Approximate values from a learned model for possibly hypothetical materials (not simulated directly)

formula; symmetry; system; method; valence band maximum below the vacuum level [eV]
Na₂Li₂BaBi₂; R3̄m; (0001) surface plane; ML-r2SCAN+rVV10; 2.64
CsPbBi; C2221; (010) surface; ML-DFT-r2SCAN; 3.14
BaF2; Fm-3m; (111) surface; ML-DFT-r2SCAN; 7.70
Na₂TlZr₆N₉; P3̄1m; (0001) surface plane; ML-DFT-PBEsol; 2.65
CsBaBi; Pnma; (210) surface; ML-r2SCAN+rVV10; 2.99
CaMgZnPbS₄; Pnnm; (100) surface plane; ML-DFT-r2SCAN; 5.46
BeGa2SiN4; Pmn21; (110) surface; ML-DFT-r2SCAN; 6.00
NaAgZnSiS₄; Pc; (111) surface plane; ML-DFT-r2SCAN; 5.53
Ga₆MoO₁₂; R3̄; (0001) surface plane; ML-r2SCAN+rVV10; 7.64
K₂HfMo₂O₉; P4₂/m; (110) surface plane; ML-r2SCAN+rVV10; 6.61
Sr₂ZrO₄; P4₂/ncm; (001) surface plane; ML-DFT-r2SCAN; 4.41
famatinite-type Ga₀.₇₅Al₀.₂₅As; -; (102) surface plane; ML-DFT-r2SCAN; 5.32
As2Se5; P4/n; (001) surface; ML-DFT-r2SCAN; 5.70
Ba₄Sr₂C₉; C2/m; (201̄) surface plane; ML-DFT-r2SCAN; 2.50
CaGa₂₅SnAs₂₇; R3m; (101̄1) surface plane; ML-DFT-r2SCAN; 4.91
ZnAl₃ZrN₅; R3m; (112̄0) surface plane; ML-DFT-r2SCAN; 4.74